# Output of a DFT surrogate

[ML-r2SCAN] orthorhombic NNb3Ni (Cmcm, #63): estimated energy band gap = 0.00 eV
[ML-r2SCAN] orthorhombic AgO5TiV (Pnma, #62): shear elastic modulus = 32.1 GPa
[ML-r2SCAN] tetragonal HfNb3TcTi (P4mm, #99): shear elastic modulus = 48.9 GPa
[ML-r2SCAN] (111) monoclinic BiO6Sr2Ta surface (C2/m, #12), from the bulk band edges: ionization potential = 5.21 eV
[ML-r2SCAN+rVV10] trigonal Br24Ge9Rb2Tl4 (P31m, #157): formation energy per atom = -0.78 eV per atom
[ML-r2SCAN with hybrid band edges] amorphous Nb0.9Hf0.1O2.45 on SiGe (remark: a learned potential made the glass; this method failed a lab check): electron injection barrier = 0.49 eV
[ML-r2SCAN] (111) monoclinic AuCaS4 surface (P2/c, #13), from the bulk band edges: ionization potential = 5.58 eV
[ML-HSE06 + SOC] GaAsP (P content 12.5%)/tin grown on In0.5Ga0.5P(001) (remark: this method failed a lab check): ΔEv (GaAs0.875P0.125 relative to Sn) = -0.70 eV
[ML-r2SCAN] cubic PtRuTaV (F-43m, #216): estimated energy band gap = 0.00 eV
[ML-r2SCAN+rVV10] amorphous 77.4Bi2O3–11.3Ta2O5–11.3HfO2 (mol%) (remark: a learned potential made the glass): E_form = -1.75 eV per atom
[ML-r2SCAN+rVV10] Pnma CaH2(100) on F-43m CdS(110), fit 2 (remark: this method failed a lab check): work of separation = 0.99 J m-2
[ML-r2SCAN+rVV10] amorphous Al43B28Hf19Sr10 oxide (remark: a learned potential made the glass): E_form = -3.18 eV per atom
[ML-r2SCAN] (Gd,Ti)Ox-inserted amorphous SiO2/HfO2 (inserted cations: 75% Gd, 25% Ti) (remark: a learned potential made the glass; this method failed a lab check; the HfO2 is largely crystalline): gate threshold voltage shift = -0.322 V
[ML-r2SCAN] amorphous Si0.58Ti0.42O0.959N0.694 (remark: a learned potential made the glass): DC dielectric constant = 13.0
[ML-r2SCAN] monoclinic Bi2O6SiSr (P2_1/c, #14), 300 K: lattice thermal conductivity without isotope scattering = 1.40 W/m·K
[ML-r2SCAN+rVV10] strontium molybdate (101) (I4_1/a) on an aluminum arsenide (110) (F-43m) substrate (remark: this method failed a lab check): work of separation = 0.64 J m-2
[ML-r2SCAN] Al4C (R-3m), Al and C on each other's sites, charge: 0: E_f (close antisite pair) = 2.46 eV
[ML-r2SCAN with HSE06 band edges] MnScInSe3 (Cmcm), In on Mn's site (remark: further charges may be stable): ε(0/-) − Ev = 0.70 eV
[ML-r2SCAN] triclinic Cd16Na15Rb3S2Te23 (P-1, #2): estimated energy band gap = 1.65 eV
[ML-r2SCAN+rVV10] Tl7AlSb8 (F-43m), (111) surface: surface energy σ = 0.45 J m-2
[ML-r2SCAN] body-centered cubic Ta, dilute-limit Ca incorporation: heat of solution with respect to the pure elemental solute = 3.01 eV
[ML-PBEsol] tetragonal Al2Mn3Zn (I-42m, #121): shear elastic modulus = 73 GPa
[ML-r2SCAN] orthorhombic AsH2Rb (Cmcm, #63): total (electronic + ionic) dielectric constant = 6.7
[ML-r2SCAN+U+rVV10] monoclinic CoF2O6Pt2Rh (P2/m, #10): formation energy per atom = -1.09 eV per atom